Estimates, from a fitted model

For each compound: ML-estimated C_12 [GPa]; ML-estimated heat of formation [eV/atom]; ML-estimated heat conductivity [W/(m K)]; ML-estimated θ_D [kelvin]
RbBaF₃ | 22 -3.64 1.89 245
Zr6In3CuNi7 | 100 -0.49 10.5 331
Rb₃TlI₆ | 7.0 -1.19 0.336 93.8
YW | 74 0.14 21.7 219
Ca₀.₄₃Ba₀.₅₇F₂ | 37 -4.22 3.14 342
Ca₂MnZn₂P₂O₂ | 74 -1.66 2.68 328
Lu₃Sn | 40 -0.53 9.5 190
Ag₀.₉₇S₀.₀₃ | 80 -0.01 193 222
V₃HgBi₃O₁₃ | 50 -1.83 1.28 285
MgCaZnNiSi4O12 (R-3) | 100 -2.88 2.94 626
Ti₀.₆₄V₀.₃₆ | 100 -0.01 13.8 279
Ir0.9Re0.1 | 210 -0.07 87 408
MoFeNi | 160 -0.04 20.4 451
RbBe₂Cl₅ | 8 -1.92 1.19 210
Zn₀.₇₄Fe₀.₁₈Mg₀.₀₈Al₁.₆₉B₀.₃O₄ | 140 -2.96 5.1 722
Mg₃Al₂Ti₃O₁₂ (Ia3̄d, #230) | 120 -3.29 4.08 703